Formula  Symmetry  Method  Interband contribution to ε2 at 0.75 eV
LaIrNi₂Ag₄  R3̄m  ML-r²SCAN  49.2
Mg6Sc8Zn6GaNi2  P4/nmm  ML-r²SCAN  49.6
Mg₅Ti₅GaGeB₄  P4̄m2  ML-r²SCAN  32.6
Sr₂ZnPt₃Bi₄  P4̄m2  ML-r2SCAN+rVV10  35.0
La₃Ge₄Ga₄  Immm  ML-r²SCAN  59
SrTbPd₂  P4/mmm  ML-r²SCAN  15.8
Ca₃Zn₈In  R3m  ML-r²SCAN  96
Cu2Mg5  Cccm  ML-r²SCAN  56
Al₂Au₂Fe₇  P2₁/c  ML-r²SCAN  52
Cu₆InAl₆  Immm  ML-r²SCAN  73
Hf₂NO  R3̄m  ML-r²SCAN  33.4
GaNi₆Pd  P4/mmm  ML-r²SCAN  62
Sc6As5N  C2/m  ML-r²SCAN  3.98
Y₂PdRh₄Sn₃  P4̄m2  ML-r²SCAN  50.3
TaRuNiPd  P2₁/m  ML-r²SCAN  43.8
Ta15Ga13Sn2Mo8  P4/mmm  ML-r²SCAN  44.7